ML-r2SCAN with hybrid band edges predicts that a-P₀.₇Pr₀.₃O₂.₂ on a GaN substrate (remark: a learned potential made the glass; this method failed a lab check; 4f levels left out) has an electron barrier of 4.13 eV.
ML-DFT-r2SCAN gives Sr₃Li₆Y₃PuRh₂S₁₅ (space group Cc) (at 300 K) an isotopically pure lattice thermal conductivity of 1.31 W/(m K).
ML-DFT-r2SCAN gives the (110) surface of Fe4Cd5 (space group I4/mmm) a work function of 4.14 eV.
ML-DFT-r2SCAN gives the (001) SnTaP₂ surface (space group Pmmn) a surface energy of 0.41 J/m².